Task: estimate the ML-r²SCAN result for Ni4Ag3 in R-3m.
Answer: shear modulus of elasticity 53 GPa

Q: What does ML-r²SCAN+rVV10 give for Au28H22Se2O18Sm2 in P-1?
A: The shear modulus of elasticity is 11 GPa.

Q: What does ML-r²SCAN+rVV10 give for Ge2Pt3Br8 in C2/m?
A: The shear modulus of elasticity is 6 GPa.

Q: What does ML-r²SCAN+U give for Mg4CdV3F16 in Imm2?
A: The shear modulus of elasticity is 39 GPa.

Q: What does ML-r²SCAN+rVV10 give for BeGa6Ge4Sb2Se10 in Pccm?
A: The shear modulus of elasticity is 22 GPa.

Task: estimate the ML-r²SCAN+rVV10 result for In4Nb3O6 in P21/m.
Answer: shear modulus of elasticity 44 GPa

Q: What does ML-r²SCAN give for Be2Ni6AgIr in P4mm?
A: The shear modulus of elasticity is 90 GPa.

Q: What does ML-r²SCAN give for La5Sc4Al4 in C2/m?
A: The shear modulus of elasticity is 25 GPa.